Machine-learning estimates, not calculations

Q: What does surrogate HSE06 give for In on Al's site next to a vacancy of N in wurtzite AlN?
A: The charge-conserving binding energy for In_Al(0) + v_N(-2) → In_Al–v_N(-2) is 1.68 eV.

Q: What does surrogate HSE06 give for the nearest-neighbour pair of a single Sr atom replacing Zn and a single Sn atom replacing Zn in wurtzite ZnO (remark: shallow levels aren't counted)?
A: The transition level above valence band (+2/+1) is 2.4 eV.

Task: estimate the ML-predicted HSE06 result for P on O's site next to interstitial Ni in monoclinic HfO2 (space group P21/c) (remark: shallow levels aren't counted).
Answer: transition level above valence band (+7/+5) 1.37 eV

Task: estimate the ML-predicted HSE06 result for a complex of the Si vacancy and a C interstitial in diamond cubic Si (remark: shallow levels aren't counted).
Answer: ε(+1/0) above the valence band maximum 0.27 eV